{"compound": "amorphous Si82Fe18 at 2.488 g/cm³", "method": "ML-r²SCAN+rVV10", "remark": "a learned potential made the glass", "formation energy [eV/atom]": 0.16}
{"compound": "amorphous (SiO2)0.734(La2O3)0.222(B2O3)0.044", "method": "ML-r²SCAN+rVV10", "remark": "a learned potential made the glass", "formation energy [eV/atom]": -3.26}